Estimates for ideal, clean interfaces

formula	method	remark	result
Fm-3m CdF2(110)/Pcca BiGaO3(001)	surrogate r2SCAN+rVV10	-	work per unit area to separate the interface into two free surfaces 0.97 J/m2
Pt(111) on top of LiGaO2(010)	surrogate r2SCAN+rVV10	this method failed a lab check: a work of adhesion's change between two substrates	reversible work per unit area to separate the interface into two free surfaces 1.38 J/m2